Surrogate-model predictions

{"formula": "TiGa₃(101) [I4/mmm]/BaNiO₃(101̄0) [P6₃/mmc] interface", "xc": "ML-estimated r2SCAN+rVV10", "remark": "this method failed a lab check: work of separation", "work of separation per unit area [J/m²]": 2.16}
{"formula": "Pm-3m YMg(110) on I41/amd Sn(100)", "xc": "ML-estimated r2SCAN+rVV10", "work of separation per unit area [J/m²]": 2.07}
{"formula": "RbSmS₂(0001) [R3̄m]/Rb₂PbCl₆(111) [Fm3̄m] interface", "xc": "ML-estimated r2SCAN+rVV10", "work of separation per unit area [J/m²]": 0.54}
{"formula": "Ni₂Si(101) [Pnma]/PbSe(111) [Fm3̄m] interface", "xc": "ML-estimated r2SCAN+rVV10", "remark": "this method failed a lab check: work of separation", "work of separation per unit area [J/m²]": 1.27}